Estimates, from a fitted model

For each compound: ML-estimated volume per atom [Å³ per atom]; ML-estimated volume modulus [GPa]; ML-estimated enthalpy of formation from the elements [eV/atom]; ML-estimated Young's modulus [GPa]; ML-estimated thermal conductivity [W/(cm K)]
OsSi4Cl2O4 (space group P4_2/mnm): 18.59, 33, -1.74, 58, 0.042
SrCoSe2O6: 14.75, 48, -1.63, 62, 0.017
PbC2S4I3O2: 27.6, 12, -0.40, 16, 0.008
NaMn2.91Ni0.09P3H4O12F2: 10.63, 69, -2.21, 80, 0.017
Cs3InS3O12: 17.55, 26, -1.91, 35, 0.010
YSrNi3.06Fe0.94O7: 11.64, 140, -2.15, 170, 0.032
C2H6NaAs7: 17.16, 14, 0.05, 17, 0.015
ZnH6C4Al3F: 11.14, 33, -0.45, 55, 0.037
Gd2CuTe2Se2O14: 14.10, 65, -1.81, 90, 0.022
Y0.62Eu0.38Pd3Se4: 20.5, 90, -0.88, 71, 0.020
Nb4AsRh: 16.67, 210, -0.46, 250, 0.11
Li3GeHO4: 10.07, 56, -2.07, 90, 0.032
EuCdPb (space group P63mc): 28.8, 39, -0.53, 55, 0.016
Ti0.95InCu2Sb0.05: 15.20, 120, -0.18, 130, 0.25
ErOs2Sn2: 20.0, 140, -0.28, 140, 0.12
Hg0.86Cd0.14Te: 33.6, 43, -0.20, 38, 0.008
K3NdBi2 (space group P-3m1): 39.1, 20, -0.68, 27, 0.010
CsGaH4: 19.42, 9, -0.25, 13, 0.018
MgAsH3Se2O3: 15.03, 25, -1.15, 33, 0.015
Na2CaH6C2O9: 10.10, 38, -1.64, 45, 0.012
Sr4HfCr3As7: 22.7, 59, -0.91, 90, 0.013
ScAsS: 18.02, 100, -1.52, 140, 0.062
FeC2H6S4N2: 13.90, 15, -0.19, 21, 0.019
AuH2C3IN2F2: 16.17, 9, -0.26, 12, 0.014
CsCaP (space group P-62m): 33.9, 25, -0.97, 32, 0.013
Na2LaTa2O7: 13.41, 110, -3.05, 160, 0.019
CaZnSbF: 20.4, 55, -1.85, 47, 0.019
PbRb2I2O7: 19.14, 27, -1.05, 34, 0.0059
SiCS2Cl2: 25.5, 9, -0.53, 13, 0.020
Cs4KNaCo2F12: 17.47, 37, -2.78, 40, 0.010
Sr5Ru2FO9 (space group Cmc2_1): 14.49, 110, -2.56, 120, 0.018
ErCdCuP2: 19.39, 78, -0.79, 110, 0.027